Please note that all values here are machine-learned estimates of the indicated method's results, not actual calculations or measurements. Some random noise has been added.

For the B3AlV complex in diamond cubic silicon (Fd-3m), the overall cluster binding energy (all species neutral, positive when more stable than the fully separated parts) expected from estimated HSE06 is 3.45 eV.
For a system consisting of a vacancy whose nearest neighbours include four N in diamond-cubic Ge (Fd-3m) with Mo at an interstitial site attached (remark: all defects neutral), the estimated HSE06 stepwise interstitial binding energy is 1.5 eV.
Note on a Co–O defect pair (Co(i)–O(i)) in silicon: complex binding energy (positive means attraction) for neutral pair from neutral constituents with estimated HSE06 is about 0.72 eV.
At the estimated HSE06 level, the pair binding energy for neutral defects (energy cost of separating the pair) for the Pd(Si)–Ga(Ge) complex in zinc blende Si0.5Ge0.5 (an ordered alloy) is 0.4 eV.
The estimated HSE06 data give the pair binding energy (positive means attraction) for neutral pair from neutral constituents for the iron–hafnium complex (Fe_Ge–Hf_i) in zincblende SiGe (chemically ordered alloy) as about 2.37 eV.
With exchange and correlation described by estimated HSE06, the E$_b$ (neutral defects, isolated defects minus complex) for a pair made of an interstitial niobium atom and an interstitial zinc atom in diamond cubic Si (Fd$\bar{3}$m, No. 227) is 0.97 eV.
With the estimated HSE06 functional, the association energy (neutral defects, > 0 is attractive) for a complex of a cadmium substitutional on silicon and interstitial iron in zinc-blende SiGe (F-43m, cubic, modeled as an ordered alloy) works out to about 1.4 eV.
The value we adopt for the estimated HSE06 binding energy (isolated defects minus complex) for neutral pair from neutral constituents of Ge-site vanadium neighboring Ge-site La in zinc blende SiGe (atomically ordered alloy) is 2.3 eV.
For a vacancy–Ag defect pair (V$_{\mathrm{Si}}$–Ag$_{\mathrm{Si}}$) in zinc blende SiGe (modeled as an ordered alloy), the estimated HSE06 association energy (> 0 is attractive) for neutral defects is about 2.01 eV.
Result for the Mn_i defect added to the dopant-decorated vacancy AsV in germanium (remark: all defects neutral), estimated HSE06 level, interstitial trapping energy: 3.9 eV.
In the case of a Be substitutional on Ge neighboring the Al interstitial in zinc-blende SiGe (ordered alloy structure), the binding energy (positive if they attract) (between neutral defects) from estimated HSE06 is about 2.4 eV.
Checked the estimated HSE06 sequential binding energy (energy with which the preformed neutral cluster holds one further neutral interstitial) for a monovacancy with four Ga substituted in its first shell in Si-I with an extra Ag atom between lattice sites attached and got 3.3 eV.
For a system consisting of the complex formed by a silicon substitutional and sodium in an interstitial position (Si(Ge)–Na(i)) in diamond-cubic Ge (Fd-3m), the estimated HSE06 binding energy (positive if they attract) (between neutral defects) is about -0.2 eV.
